Surrogate-model predictions

{"compound": "rhombohedral Pd20Te7(01-12) on cubic YPt3(100)", "method": "ML-estimated r2SCAN+rVV10", "work of separation (WoS) [J/m^2]": 2.83}
{"compound": "tetragonal Hf2Si(001) on cubic RbCl(100)", "method": "ML-estimated r2SCAN+rVV10", "remark": "this method failed a lab check: work of separation", "work of separation (WoS) [J/m^2]": 0.49}
{"compound": "tetragonal FePt(100) on tetragonal Tb2O2Te(101)", "method": "ML-estimated r2SCAN+rVV10", "remark": "this method failed a lab check: work of separation", "work of separation (WoS) [J/m^2]": 1.95}
{"compound": "monoclinic Nb6C5(110) on cubic YbHg(110)", "method": "ML-estimated r2SCAN+rVV10", "work of separation (WoS) [J/m^2]": 2.51}
{"compound": "cubic Pd3Sn(100) on trigonal HfTe2(0001)", "method": "ML-estimated r2SCAN+rVV10", "work of separation (WoS) [J/m^2]": 1.45}
{"compound": "Pt(001) on top of anti-rutile-structured Ti2N(110)", "method": "ML-estimated r2SCAN+rVV10", "remark": "this method has passed no lab check, and failed one on pairs that react", "interfacial cleavage energy [J/m^2]": 5.18}
{"compound": "P4/nmm SrHBr(001) on P42/mnm ZnSb2O6(100)", "method": "ML-estimated r2SCAN+rVV10", "work of separation (WoS) [J/m^2]": 0.34}
{"compound": "cubic Ni3Si(111) on hexagonal Ta4AlC3(0001)", "method": "ML-estimated r2SCAN+rVV10", "work of separation (WoS) [J/m^2]": 5}
{"compound": "cubic Al(111) on hexagonal ZrTe(10-10)", "method": "ML-estimated r2SCAN+rVV10", "work of separation (WoS) [J/m^2]": 0.58}
{"compound": "cubic Cr(110) on monoclinic Ga4GeO8(001)", "method": "ML-estimated r2SCAN+rVV10", "remark": "this method failed a lab check: work of separation", "work of separation (WoS) [J/m^2]": 3.39}
{"compound": "V(110) on top of GeO2(110) (rutile type)", "method": "ML-estimated r2SCAN+rVV10", "remark": "this method failed a lab check: a work of adhesion's change between two substrates", "interfacial cleavage energy [J/m^2]": 3.12}
{"compound": "CoAl(110) on top of cubic perovskite-structured KTaO3(110)", "method": "ML-estimated r2SCAN+rVV10", "remark": "this method failed a lab check: a work of adhesion's change between two substrates", "interfacial cleavage energy [J/m^2]": 1.08}
{"compound": "hexagonal PtSb(10-10) on orthorhombic SrHfO3(010)", "method": "ML-estimated r2SCAN+rVV10", "remark": "this method failed a lab check: work of separation", "work of separation (WoS) [J/m^2]": 0.6}
{"compound": "Pm-3m MgAu(111) on Pm-3m PrHg(100)", "method": "ML-estimated r2SCAN+rVV10", "work of separation (WoS) [J/m^2]": 2.4}
{"compound": "Pm-3m YZn(110) on P21/m Nb2Se3(10-1)", "method": "ML-estimated r2SCAN+rVV10", "work of separation (WoS) [J/m^2]": 1.91}
{"compound": "hexagonal Ta2GaC(0001) on cubic NdPt2(100)", "method": "ML-estimated r2SCAN+rVV10", "work of separation (WoS) [J/m^2]": 4.15}
{"compound": "orthorhombic SrSn(010) on hexagonal BeO(10-10)", "method": "ML-estimated r2SCAN+rVV10", "remark": "this method failed a lab check: work of separation", "work of separation (WoS) [J/m^2]": 0.63}
{"compound": "rhombohedral ZnGeO3(0001) on tetragonal SeO2(100)", "method": "ML-estimated r2SCAN+rVV10", "work of separation (WoS) [J/m^2]": 0.43}
{"compound": "Pmc21 ScAlN2(100) [wurtzite (11-20)] on Pnma LaBO3(011)", "method": "ML-estimated r2SCAN+rVV10", "work of separation (WoS) [J/m^2]": 1.65}
{"compound": "P63/mmc Tc(10-10) on C2/m Nb6C5(110)", "method": "ML-estimated r2SCAN+rVV10", "work of separation (WoS) [J/m^2]": 4.92}
{"compound": "CuPd(110) on Si3N4(0001) (β-silicon nitride structure)", "method": "ML-estimated r2SCAN+rVV10", "remark": "this method failed its lab check", "interfacial cleavage energy [J/m^2]": 1.94}
{"compound": "orthorhombic Cu2GeTe3(010) on tetragonal RuIn3(001)", "method": "ML-estimated r2SCAN+rVV10", "remark": "this method failed a lab check: work of separation", "work of separation (WoS) [J/m^2]": 1.01}
{"compound": "Im-3m Nb(110) on R-3 ZnSnF6(01-12)", "method": "ML-estimated r2SCAN+rVV10", "remark": "this method failed a lab check: work of separation", "work of separation (WoS) [J/m^2]": 2.44}
{"compound": "hexagonal AlTi4N3(0001) on hexagonal RhTe(10-11)", "method": "ML-estimated r2SCAN+rVV10", "work of separation (WoS) [J/m^2]": 3.94}
{"compound": "Im-3m Na(100) on P4/nmm BiOI(001)", "method": "ML-estimated r2SCAN+rVV10", "remark": "this method failed a lab check: work of separation", "work of separation (WoS) [J/m^2]": 0.62}
{"compound": "P-6m2 LiPd(10-10) on Fm-3m Cu(111)", "method": "ML-estimated r2SCAN+rVV10", "work of separation (WoS) [J/m^2]": 3.14}
{"compound": "orthorhombic W2C(111) on triclinic Ca2V2O7(100)", "method": "ML-estimated r2SCAN+rVV10", "remark": "this method failed a lab check: work of separation", "work of separation (WoS) [J/m^2]": 2.24}
{"compound": "tetragonal TiAlN2(110) [rock salt (100)] on hexagonal LiPd(0001)", "method": "ML-estimated r2SCAN+rVV10", "work of separation (WoS) [J/m^2]": 2.39}
{"compound": "trigonal SrMg2N2(10-11) on cubic LiZnN(100)", "method": "ML-estimated r2SCAN+rVV10", "work of separation (WoS) [J/m^2]": 1.99}
{"compound": "cubic VIr3(111) on monoclinic InTaO4(010)", "method": "ML-estimated r2SCAN+rVV10", "remark": "this method failed a lab check: work of separation", "work of separation (WoS) [J/m^2]": 1.99}
{"compound": "Im-3m W(110) on Cmcm Pd3Te2(010)", "method": "ML-estimated r2SCAN+rVV10", "work of separation (WoS) [J/m^2]": 3.2}
{"compound": "Fd-3m SrPd2(111) on Fm-3m ZrO2(111)", "method": "ML-estimated r2SCAN+rVV10", "remark": "this method failed a lab check: work of separation", "work of separation (WoS) [J/m^2]": 1.19}